Properties predicted by machine learning for real and hypothetical materials.

monoclinic Cr<sub>2</sub>Cl<sub>9</sub>F<sub>3</sub> (space group C2/m, no. 12), V<sub>F</sub> defect; ML-r2SCAN+rVV10 with HSE06 band edges (remark: further charges may be stable); (0/−) defect level above the top of the valence band 1.39 eV
orthorhombic Y<sub>2</sub>MoN<sub>4</sub> (space group Pnma, no. 62); ML-r²SCAN; clamped-ion permittivity ε<sub>∞</sub> computed with the r2SCAN functional 6.51
Cs2Zr3OF12 (space group R-3m); ML-r²SCAN; effective mass (holes) 24.1 m0
tetragonal NaMgAs(001)/tetragonal TaMoN(001) interface; ML-r2SCAN+rVV10 (remark: this method failed a lab check); work of separation W<sub>sep</sub> 0.68 J/m2
TaMnCu8Au2 (space group P4mm), (001) surface; ML-r²SCAN; specific surface energy 1.33 J/m2
trigonal Ba<sub>6</sub>PdTi<sub>5</sub>O<sub>18</sub> (space group P3m1, no. 156); ML-r²SCAN; electron effective mass 5.1 m0
YSiO (space group R-3m), (0001) surface; ML-r²SCAN; ionization potential 2.92 eV
Y<sub>14.1</sub>Ge<sub>8.3</sub>Ta<sub>7.2</sub>Si<sub>4.8</sub>O<sub>65.5</sub> glass; ML-r²SCAN (remark: a learned potential made the glass); static relative permittivity 13.6
hexagonal TaS<sub>2</sub>(0001)/SrCu<sub>2</sub>(011) (Imma) interface; ML-r2SCAN+rVV10 (remark: this method failed a lab check); work of separation W<sub>sep</sub> 1.93 J/m2
tetragonal Sc<sub>2</sub>Te (space group I-4, no. 82); ML-r²SCAN; mean linear CTE at 300 K 13.4 10⁻⁶/K
monoclinic RuTeS (space group P2<sub>1</sub>/c, no. 14); ML-r2SCAN+rVV10; incompressibility 141 GPa
Rb2Be2Si2O7 (space group Pnn2); ML-r²SCAN; estimated band gap 5.31 eV